Estimated by a model fitted to DFT

ML-estimated r²SCAN+rVV10 gives CsCuO(110) (Cmcm) with an YCu5(10-10) (P6/mmm) overlayer (remark: this method failed a lab check: work of separation) a work of separation (WoS) of 0.64 J/m². ML-estimated r²SCAN+rVV10 gives silver gallium selenide (110) (I-42d) with a titanium disilicide (001) (Cmcm) overlayer (remark: this method failed a lab check: work of separation) a work of separation (WoS) of 1.11 J/m². ML-estimated r²SCAN+rVV10 gives P4/mmm MnIr(112) on P21/c Pt5Se4(001) a work of separation (WoS) of 2.51 J/m². ML-estimated r²SCAN+rVV10 predicts that P63/mmc Ti2AlC(0001) on Fm-3m Rh(100) has a work of separation (WoS) of 6.37 J/m². ML-estimated r²SCAN+rVV10 predicts that Pt2Ge(11-21) (P-62m) with a copper dialuminide (101) (I4/mcm) overlayer has a work of separation (WoS) of 3.24 J/m². ML-estimated r²SCAN+rVV10 predicts that magnesium iodide (01-11) (P-3m1) with a copper dialuminide (101) (I4/mcm) overlayer (remark: this method failed a lab check: work of separation) has a work of separation (WoS) of 0.35 J/m². ML-estimated r²SCAN+rVV10 predicts that Ti2AlN(10-10) (P6_3/mmc) with a titanium(10-10) (P6_3/mmc) overlayer has a work of separation (WoS) of 3.15 J/m². ML-estimated r²SCAN+rVV10 gives LaZn5(10-10) (P6/mmm) with a CuAu(110) (P4/mmm) overlayer a work of separation (WoS) of 2.71 J/m². ML-estimated r²SCAN+rVV10 predicts that YNi2(100) (Fd-3m) with a Hf3Si2(100) (P4/mbm) overlayer has a work of separation (WoS) of 4 J/m². ML-estimated r²SCAN+rVV10 predicts that rubidium hexachloroplatinate (111) (Fm-3m) with a LaPb3(111) (Pm-3m) overlayer (remark: this method failed a lab check: work of separation) has a work of separation (WoS) of 0.74 J/m². ML-estimated r²SCAN+rVV10 gives sodium(100) (Im-3m) with a ThGe(100) (Fm-3m) overlayer a work of separation (WoS) of 0.81 J/m². ML-estimated r²SCAN+rVV10 predicts that I-4 Ni3P(110) on Pnnm OsP2(101) (remark: this method failed a lab check: work of separation) has a work of separation (WoS) of 2.56 J/m². ML-estimated r²SCAN+rVV10 predicts that discandium carbide (0001) (P-3m1) with an yttrium monoselenide (100) (Fm-3m) overlayer has a work of separation (WoS) of 1.47 J/m². ML-estimated r²SCAN+rVV10 gives lanthanum oxysulfide (01-11) (P-3m1) with a tantalum(110) (Im-3m) overlayer (remark: this method failed a lab check: work of separation) a work of separation (WoS) of 1.69 J/m². ML-estimated r²SCAN+rVV10 predicts that P6/mmm LaCu2(10-11) on F-43m AlAs(111)A (remark: this method failed a lab check: work of separation) has a work of separation (WoS) of 1.69 J/m². ML-estimated r²SCAN+rVV10 gives P6/mmm LaZn5(0001) on Fd-3m LaRu2(111) a work of separation (WoS) of 2.97 J/m². ML-estimated r²SCAN+rVV10 predicts that thorium monophosphide (100) (Fm-3m) with a Zr5Ge3(10-10) (P6_3/mcm) overlayer has a work of separation (WoS) of 2.52 J/m². ML-estimated r²SCAN+rVV10 predicts that C2/m Nb2Se(100) on P42/mnm SnO2(110) (remark: this method failed a lab check: work of separation) has a work of separation (WoS) of 1.61 J/m². ML-estimated r²SCAN+rVV10 gives R-3m BaTiF6(10-10) on R-3c Ga2O3(01-12) a work of separation (WoS) of 0.63 J/m². ML-estimated r²SCAN+rVV10 gives Co2FeAl(111) (Fm-3m) with a Pd2B(110) (Pnnm) overlayer a work of separation (WoS) of 3.56 J/m². ML-estimated r²SCAN+rVV10 predicts that Pnma SrCaSn(001) on Pnma Sr2Sn(001) has a work of separation (WoS) of 1.34 J/m². ML-estimated r²SCAN+rVV10 gives YGe3(010) (Cmcm) with a Co2AlSi2(0001) (P-3m1) overlayer a work of separation (WoS) of 2.52 J/m². ML-estimated r²SCAN+rVV10 predicts that nickel subsulfide (10-11) (R32) with a PdCoO2(01-15) (R-3m) overlayer has a work of separation (WoS) of 1.96 J/m². ML-estimated r²SCAN+rVV10 predicts that NbPd3(101) (I4/mmm) with a bismuth ruthenate (111) (Fd-3m) overlayer has a work of separation (WoS) of 4.24 J/m².